Estimated by a model fitted to DFT

* film of ZnGa2O4(110) [Fd-3m] on Sr2NI(10-14) [R-3m]: ML-estimated r²SCAN+rVV10 W_sep 1.17 J/m²
* film of Cu(110) [Fm-3m] on Nb5Te4(100) [I4/m]: ML-estimated r²SCAN+rVV10 W_sep 0.87 J/m²
* Ag(001)/K2NiF4-structured Sr2TiO4(001): ML-estimated r²SCAN+rVV10 (remark: this method failed a lab check: a work of adhesion's change between two substrates) W_sep 0.7 J/m²
* film of ZrSi2(001) [Cmcm] on Sr3SnO(100) [Pm-3m]: ML-estimated r²SCAN+rVV10 W_sep 1.47 J/m²
* film of Y2C(0001) [R-3m] on HfSi(110) [Pnma]: ML-estimated r²SCAN+rVV10 W_sep 2.12 J/m²
* P4/mmm NbIr(101) on R3m GeTe(11-20): ML-estimated r²SCAN+rVV10 (remark: this method failed a lab check: work of separation) W_sep 2.06 J/m²
* film of SiTe2(0001) [P-3m1] on Cu(100) [Fm-3m]: ML-estimated r²SCAN+rVV10 W_sep 1.57 J/m²
* film of Ir(100) [Fm-3m] on CaBr2(100) [Pnnm]: ML-estimated r²SCAN+rVV10 (remark: this method failed a lab check: work of separation) W_sep 0.86 J/m²
* film of MgTe2(110) [Pa-3] on Li2S(110) [Fm-3m]: ML-estimated r²SCAN+rVV10 W_sep 0.52 J/m²
* film of Re(0001) [P6_3/mmc] on As(0001) [R-3m]: ML-estimated r²SCAN+rVV10 W_sep 2.03 J/m²
* film of WSi2(001) [I4/mmm] on ZrNi3(10-11) [P6_3/mmc]: ML-estimated r²SCAN+rVV10 W_sep 5.15 J/m²
* P4/mmm FeNi(100) on Pnnm PtGe2(101): ML-estimated r²SCAN+rVV10 W_sep 2.76 J/m²
* film of MnPt(101) [P4/mmm] on Ca(100) [Fm-3m]: ML-estimated r²SCAN+rVV10 W_sep 2.29 J/m²
* film of BiGaO3(100) [Pcca] on LiOH(001) [P4/nmm]: ML-estimated r²SCAN+rVV10 W_sep 0.49 J/m²
* P4/mmm MnPt(001) on I-4 ZnAl2Se4(100): ML-estimated r²SCAN+rVV10 (remark: this method failed a lab check: work of separation) W_sep 1.5 J/m²
* film of WSe2(0001) [P6_3/mmc] on TaVO5(101) [Pnma]: ML-estimated r²SCAN+rVV10 W_sep 0.19 J/m²